Machine-learning estimates, not calculations

Q: What does estimated HSE06 give for one Zr atom in place of a host Ti atom as a nearest neighbour of an interstitial Cu atom in anatase TiO2?
A: The complex binding energy, Zr_Ti(0) + Cu_i(+2) → Zr_Ti–Cu_i(+2) is -0.05 eV.

Task: estimate the surrogate HSE06 result for the S_O-Y_Hf pair in baddeleyite-type HfO2 (remark: shallow levels aren't counted).
Answer: transition level above valence band (+5/+3) 1.23 eV

Task: estimate the surrogate HSE06 result for the Mo_La-Be_i complex in hexagonal La2O3 (remark: shallow levels aren't counted).
Answer: position of the +3/+2 level above the VBM 3.6 eV

Q: What does surrogate HSE06 give for a complex of a Li atom occupying a C site and Sn on the Si site in 4H-SiC?
A: The binding energy for Li_C(-1) + Sn_Si(0) → Li_C–Sn_Si(-1) is 0.76 eV.

Q: What does surrogate HSE06 give for substitutional Zr on the In sublattice paired with an extra, interstitial K atom in c-In2O3?
A: The binding energy for E_F pinned at the conduction band's bottom is -0.3 eV.

Task: estimate the estimated HSE06 result for one Cu atom in an interstitial position with a single H interstitial as its nearest neighbour in wurtzite GaN.
Answer: charge-neutral pair binding energy 2.01 eV

Q: What does ML-estimated HSE06 give for the O interstitial next to a single S atom replacing O in HfZrO4 (Pc) (an ordered alloy)?
A: The complex binding energy, S_O(+6) + O_i(0) → S_O–O_i(+6) is 2.77 eV.

Q: What does estimated HSE06 give for Fe on Al's site next to La on Al's site in α-Al2O3 (R-3c)?
A: The charge-conserving binding energy for Fe_Al(+2) + La_Al(+1) → Fe_Al–La_Al(+3) is -0.14 eV.

Task: estimate the estimated HSE06 result for substitutional Bi on the Si sublattice paired with Pd replacing a Si atom in c-Si (remark: shallow levels aren't counted).
Answer: 0/-1 thermodynamic level (from VBM) 0.88 eV

Q: What does ML-HSE06 give for an extra, interstitial Li atom beside As on the C site in C (Fd-3m)?
A: The charge-conserving binding energy for As_C(+1) + Li_i(0) → As_C–Li_i(+1) is 1.02 eV.

Task: estimate the surrogate HSE06 result for As on Ge's site next to interstitial Ni in germanium.
Answer: binding energy (positive if they attract) (Fermi level at the conduction band's bottom) -0.01 eV

Q: What does estimated HSE06 give for one Be atom in an interstitial position immediately neighbouring the Zn-on-Ga substitution in beta-Ga2O3?
A: The neutral complex dissociation energy is 4.28 eV.